Surrogate-model predictions for materials that may not exist.

Within ML-DFT-r2SCAN, Mo2NaRb3O8 [P63mc, no. 186] is found to have an estimated hydrostatic deformation potential of the gap (dE_g/dlnV) of -0.14 eV.